Estimated by a model fitted to DFT

| compound | method | remark | ideal work of separation [J m⁻²] |
|---|---|---|---|
| cubic Ti₃AlC(100) on a cubic Ti₃AlN(111) substrate | estimated r2SCAN+rVV10 | - | 3.7 |
| Cu(111) on Na2O(111) (antifluorite structure) | estimated r2SCAN+rVV10 | this method failed a lab check: a work of adhesion's change between two substrates | 0.6 |